Surrogate-model predictions

formula & space group & system & theory & remark & result \\
\hline
monoclinic HfO2 & - & Ti on Hf's site next to interstitial Cu & ML-HSE06 & - & Fermi-level-dependent binding energy at mid-gap 0.41 eV \\
α-Al2O3 & R-3c & Re on Al's site next to S on O's site & surrogate HSE06 & shallow levels aren't counted & thermodynamic charge transition level (0/-1) from the valence band 6.4 eV \\
h-BN & P63/mmc & substitutional Cd on the B site and La occupying one B site side by side & estimated HSE06 & shallow levels aren't counted & ε(+1/0) referenced to the valence band edge 1.44 eV \\
wurtzite GaN & P63mc & Li on Ga's site next to interstitial Mn & ML-estimated HSE06 & shallow levels aren't counted & thermodynamic +1/0 level above the valence band 1.58 eV \\
cubic Y2O3 & Ia-3 & extra, interstitial Mn atom beside B on the Y site & surrogate HSE06 & shallow levels aren't counted & transition level above valence band (-1/-2) 5.23 eV \\
C & Fd-3m & Zn interstitial with charge +2, diamond-cubic & estimated HSE06 & - & migration enthalpy 1.38 eV \\
rutile TiO2 & - & Ru_i [+3] & estimated r2SCAN & - & migration barrier 2.16 eV \\
4H-SiC & P63mc & one Ag atom in place of a host C atom and P occupying one Si site on neighbouring sites & ML-predicted HSE06 & - & binding energy (positive if they attract) (Ag_C(0) + P_Si(+1) → Ag_C–P_Si(+1)) 1.13 eV \\
rhombohedral LaAlO3 & - & nearest-neighbor pair of a silicon atom occupying an oxygen site and an In_La substitution & ML-HSE06 & shallow levels aren't counted & E_C − ε(0/-1) 2.04 eV \\
CaF2 & Fm-3m & vacancy-mediated tin diffusion, fluorite-type, on Ca's site, paired with a vacancy of Ca, charge 0 & estimated r2SCAN & - & kinetic barrier to long-range diffusion 2.53 eV \\
bixbyite In2O3 & Ia-3 & As_O-Zn_In complex & ML-HSE06 & - & stabilization energy of the pair in As_O(+3) + Zn_In(-1) → As_O–Zn_In(+2) 2.62 eV \\
zinc-blende GaAs & - & one Y atom in place of a host Ga atom in the first coordination shell of substitutional F on the As site & estimated HSE06 & - & binding energy with the Fermi level at the conduction band's bottom 1.26 eV \\